Approximate values from a learned model for known or invented materials (not calculations).

Within ML-r2SCAN+rVV10, Ag1 Br1 F5 O2 Sb1 (Pnma, No. 62) is found to have an effective mass of holes of 9.5 mₑ.

Within ML-r²SCAN, nickel indium silicide (NiIn2Si5) (I4/mmm, No. 139) is found to have a plasma energy ħω_p of 6.74 eV.